Surrogate-model predictions

crystal	method	remark	ideal work of separation (W_sep) [J m⁻²]
hexagonal TaS2(0001) deposited on hexagonal Pd2Si(10-10)	estimated r²SCAN+rVV10	-	1.26
B2 HoRh(110) deposited on hexagonal MoSe2(0001)	estimated r²SCAN+rVV10	this method failed a lab check: work of separation	1.22
Cmcm YGe3(001) on P-3m1 PdTe2(0001)	estimated r²SCAN+rVV10	-	1.24
tetragonal PdHg(111) deposited on orthorhombic Ba2PdF6(100)	estimated r²SCAN+rVV10	this method failed a lab check: work of separation	0.61